Machine-learning estimates, not calculations

Os(0001)/PdGe(111) stack by estimated r2SCAN+rVV10 => ideal work of separation (W_sep) 3.55 J m⁻²